Values estimated by a neural network for possibly hypothetical materials.

Crystal; Functional; Remark; Electron injection barrier [eV]
ML MoS2/NbC(100) interface; ML-r2SCAN+rVV10 with HSE06 band edges; this method failed a lab check; 0.2